Neural-network predictions for possibly hypothetical materials (not first-principles results).

With ML-HSE06, we obtain for a-Al0.64Si0.36O1.042N0.426 (remark: a learned potential made the glass) an estimated band gap including tail states of 4.32 eV. With ML-r2SCAN+rVV10 with HSE06 band edges, we obtain for Sn on Sr's site in Sr2SnSiAs4 (I-4) (remark: further charges may be stable) a (+/0) CTL above the VBM of 0.07 eV. Calculations on C incorporated on the P sublattice in ZnP2 (P43212) with ML-HSE06 (remark: further charges may be stable) yield a (0/−) CTL above the VBM of 0.52 eV. With ML-r2SCAN+rVV10, we obtain for amorphous Ta63Si37 oxynitride with 20% N (remark: a learned potential made the glass) an energy of formation of -2.59 eV atom⁻¹. With ML-r2SCAN, we obtain for Y2CdS4 (Pnma) (remark: without LO-TO splitting) a highest-frequency Γ mode without LO–TO splitting of 357 1/cm. With ML-r2SCAN, we obtain for AgBiF4 (Pnma) (remark: without LO-TO splitting) a highest-frequency Γ mode without LO–TO splitting of 426 1/cm. Calculations on C incorporated on the Bi sublattice in BiF5 (I4/m) with ML-HSE06 (remark: further charges may be stable) yield a (0/−) CTL above the VBM of 2.88 eV. Calculations on the RuAl (110)/1L-SnS contact with ML-r2SCAN+rVV10 yield an unrelaxed work of separation W_sep of 2.47 J m⁻².